# Machine-learning estimates for materials that may not exist

## Al(F) alloy at 900 K
ML-r2SCAN meta-GGA results
grain boundary segregation free energy: -0.72 eV

## Al(O) alloy at 500 K
ML-r2SCAN meta-GGA results
grain boundary segregation free energy: -0.34 eV

## Tc in Al at 400 K
ML-r2SCAN meta-GGA results
grain boundary segregation free energy: -0.29 eV

## Mo(Bi) alloy at 800 K
ML-r2SCAN meta-GGA results
grain boundary segregation free energy: -1.61 eV

## Al(O) alloy at 650 K
ML-r2SCAN meta-GGA results
grain boundary segregation free energy: -0.31 eV

## Tl in Rh at 600 K
ML-r2SCAN meta-GGA results
grain boundary segregation free energy: -0.81 eV

## Au(Ti) alloy at 500 K
ML-r2SCAN meta-GGA results
grain boundary segregation free energy: -0.14 eV

## Y in an hcp Co matrix (T = 650 K)
ML-r2SCAN meta-GGA results
grain boundary segregation free energy: -1.37 eV

## Al(Pd) alloy at 600 K
ML-r2SCAN meta-GGA results
grain boundary segregation free energy: -0.38 eV

## Zr in an hcp Co matrix (T = 650 K)
ML-r2SCAN meta-GGA results
grain boundary segregation free energy: -0.89 eV

## Cu(Ge) alloy at 800 K
ML-r2SCAN meta-GGA results
grain boundary segregation free energy: -0.38 eV

## Au(H) alloy at 800 K
ML-r2SCAN meta-GGA results
grain boundary segregation free energy: -0.12 eV

## Ta(Ni) alloy at 800 K
ML-r2SCAN meta-GGA results
grain boundary segregation free energy: -1.30 eV

## Rh(Tl) alloy at 650 K
ML-r2SCAN meta-GGA results
grain boundary segregation free energy: -0.80 eV

## Pd(Li) alloy at 850 K
ML-r2SCAN meta-GGA results
grain boundary segregation free energy: 0.00 eV

## Pt(Al) alloy at 600 K
ML-r2SCAN meta-GGA results
grain boundary segregation free energy: -0.01 eV

## Cu in Rh at 550 K
ML-r2SCAN meta-GGA results
grain boundary segregation free energy: -0.23 eV

## Cl in hcp Co at 900 K
ML-r2SCAN meta-GGA results
grain boundary segregation free energy: -1.08 eV

## N in Cu at 700 K
ML-r2SCAN meta-GGA results
grain boundary segregation free energy: -0.59 eV

## Pd in Mo at 400 K
ML-r2SCAN meta-GGA results
grain boundary segregation free energy: -1.21 eV

## Ta(Mg) alloy at 800 K
ML-r2SCAN meta-GGA results
grain boundary segregation free energy: -0.63 eV

## Mo(Mn) alloy at 700 K
ML-r2SCAN meta-GGA results
grain boundary segregation free energy: -0.38 eV

## Pd(Re) alloy at 600 K
ML-r2SCAN meta-GGA results
grain boundary segregation free energy: -0.17 eV

## Al(Li) alloy at 550 K
ML-r2SCAN meta-GGA results
grain boundary segregation free energy: -0.22 eV

## Cu(Bi) alloy at 500 K
ML-r2SCAN meta-GGA results
grain boundary segregation free energy: -1.04 eV

## F in Cu at 400 K
ML-r2SCAN meta-GGA results
grain boundary segregation free energy: -1.01 eV

## C in W at 450 K
ML-r2SCAN meta-GGA results
grain boundary segregation free energy: -2.85 eV

## C in Ru at 750 K
ML-r2SCAN meta-GGA results
grain boundary segregation free energy: -1.05 eV

## H in Al at 900 K
ML-r2SCAN meta-GGA results
grain boundary segregation free energy: -0.18 eV

## Ag(In) alloy at 900 K
ML-r2SCAN meta-GGA results
grain boundary segregation free energy: -0.11 eV

## W(Cl) alloy at 750 K
ML-r2SCAN meta-GGA results
grain boundary segregation free energy: -2.79 eV

## Au(Pb) alloy at 550 K
ML-r2SCAN meta-GGA results
grain boundary segregation free energy: -0.48 eV